Surrogate-model predictions for known or invented materials:

ML-DFT (r2SCAN) run on Mg3TeSe2 (space group #164), (01-12) surface finished: E_vac − E_VBM = 4.72 eV
ML-DFT (r2SCAN) run on CaPtO2 (space group C2/m) finished: bulk modulus B0 = 126 GPa
ML-r2SCAN+rVV10 run on glassy Al0.81Ti0.19O1.59 (remark: a learned potential made the glass) finished: Young's modulus E = 157 GPa
ML-hybrid DFT (HSE06) run on Au2Cu4La2Si (space group #139) finished: predicted band gap Eg = 0.00 eV
ML-HSE06, on the structure from r2SCAN+U run on FeCaP2O7 (space group #2) finished: high-frequency dielectric constant = 2.82
ML-DFT (r2SCAN) run on C7H4BClF3KO (space group #14) finished: αV/3 at 300 K = 25.9 ppm/K
ML-DFT (r2SCAN) run on Zn2SeS (space group #115), (112) surface finished: E_vac − E_VBM = 6.13 eV
an ML model of a dielectric-dependent hybrid + SOC run on PbSnO3/YInO3 on AgTaO3(001) (remark: this method failed a lab check) finished: conduction band offset Ec(YInO3) − Ec(PbSnO3) = 1.37 eV
ML-r2SCAN+rVV10 run on hcp Tl (10-11)/hexagonal WC (10-10) (remark: this method failed a lab check) finished: interfacial work of separation = 1.72 J/m²
ML-r2SCAN+rVV10 run on HoTeI (space group Pmmn) finished: directionally averaged lattice thermal conductivity κl at 300 K for a monoisotopic composition (Peierls–Boltzmann equation, r2SCAN) = 2.33 W/m·K
ML-r2SCAN+rVV10 run on glassy silicon aluminum oxynitride (Al/(Si+Al) = 0.1, N/(N+O) = 0.82) (remark: a learned potential made the glass) finished: density = 2.98 g cm⁻³
ML-HSE06 with spin-orbit coupling where it matters, over all directions run on Sm4Ge3S12 (space group R3c) finished: electron band mass = 2.29 m₀
ML-hybrid DFT (HSE06) run on FeTl2Cl3F (space group #8) finished: predicted band gap Eg = 3.12 eV
ML-DFT (r2SCAN) run on crystalline TaWN2 electrode on a-Al2O3 (remark: a learned potential made the glass) finished: work of adhesion Wad for rigid separation = 1.18 J/m²
ML-DFT (r2SCAN) run on YDySe3 (space group #71) finished: electron band mass = 0.43 m₀
ML-r2SCAN with HSE06 band edges run on Nb3Ir on Ge(111) (remark: this method failed a lab check) finished: Schottky barrier Φn = 0.52 eV
ML-r2SCAN with HSE06 band edges run on Nb3AgO8 (space group #72), Ag monovacancy (remark: further charges may be stable) finished: transition level ε(+/0) measured from the VBM = 0.50 eV
ML-DFT (r2SCAN) run on BaYCSO2 (space group P-1) finished: electron band mass = 1.63 m₀
ML-DFT (r2SCAN) run on SrZn2MgFe (space group I4mm) finished: predicted band gap Eg = 0.00 eV
ML-r2SCAN+rVV10 with HSE06 band edges run on film of cubic CoAl (110) on tetragonal BiOF (001) (remark: this method failed a lab check) finished: Schottky barrier Φn = 0.61 eV
ML-r2SCAN+rVV10 run on rhombohedral LaAlO3 (10-14)/Ruddlesden-Popper Ba2ZrS4 (001) (remark: this method failed a lab check) finished: interfacial work of separation = 0.89 J/m²
ML-DFT (r2SCAN) run on bcc Ta, dilute Au dopant finished: dissolution energy from the elemental solute = -0.37 eV
ML-DFT (r2SCAN) run on Na2SnGe2O8H2 (space group #2), (110) surface finished: surface formation energy = 0.61 J/m²
ML-DFT (r2SCAN) run on glassy silicon magnesium tantalum oxynitride (Mg/(Si+Mg+Ta) = 0.26, Ta/(Si+Mg+Ta) = 0.11, N/(N+O) = 0.35) (remark: a learned potential made the glass) finished: E_form = -2.20 eV per atom